Estimates from a network trained on simulations for materials that may not exist:

ML-r²SCAN run on trigonal SmHfSbO6 (P312) finished: average lattice thermal conductivity κL at 300 K without isotope scattering (Boltzmann transport equation, r2SCAN) = 7.9 W/(m·K)
ML-r²SCAN run on tetragonal BAlN2 (P-4m2) finished: average lattice thermal conductivity κL at 300 K without isotope scattering (Boltzmann transport equation, r2SCAN) = 176 W/(m·K)
ML-r²SCAN run on monoclinic Sc3RhS6 (C2/c), temperature: 300 finished: average lattice thermal conductivity κL at 300 K without isotope scattering (Boltzmann transport equation, r2SCAN) = 4.7 W/(m·K)
ML-r2SCAN+rVV10 run on cubic HfTcFeSb (F-43m), temp. 300 K finished: lattice contribution to thermal conductivity in the isotopically pure limit = 20.0 W/(m·K)
ML-r2SCAN+U run on CdTb2NiO5 (Immm), at 300 K finished: lattice contribution to thermal conductivity in the isotopically pure limit = 4.3 W/(m·K)
ML-r²SCAN run on monoclinic LiMgIn2AgSe5 (Pc) finished: average lattice thermal conductivity κL at 300 K without isotope scattering (Boltzmann transport equation, r2SCAN) = 1.75 W/(m·K)
ML-r²SCAN run on tetragonal In7GaC4Se2S2 (I-4) finished: average lattice thermal conductivity κL at 300 K without isotope scattering (Boltzmann transport equation, r2SCAN) = 10.4 W/(m·K)
ML-r2SCAN+rVV10 run on hexagonal TbAg3Te6Se6 (P63/m) finished: average lattice thermal conductivity κL at 300 K without isotope scattering (Boltzmann transport equation, r2SCAN) = 0.43 W/(m·K)
ML-r2SCAN+rVV10 run on monoclinic Li3DySbP (C2), temp. 300 K finished: lattice contribution to thermal conductivity in the isotopically pure limit = 2.66 W/(m·K)
ML-r²SCAN run on orthorhombic Te3As4 (Pnma), temperature: 300 finished: average lattice thermal conductivity κL at 300 K without isotope scattering (Boltzmann transport equation, r2SCAN) = 1.12 W/(m·K)
ML-r²SCAN run on triclinic K7Na7Fe3Au3O4 (P-1), temp. 300 K finished: lattice contribution to thermal conductivity in the isotopically pure limit = 0.59 W/(m·K)
ML-r²SCAN run on triclinic Cu2MoO5 (P-1), temp. 300 K finished: lattice contribution to thermal conductivity in the isotopically pure limit = 2.44 W/(m·K)